Calculated results with some random noise added

## diamond cubic Si (space group Fd-3m), Sn on Si's site next to Te on Si's site
approximate HSE06 results
+1/0 charge-state transition energy above the VBM: 1.04 eV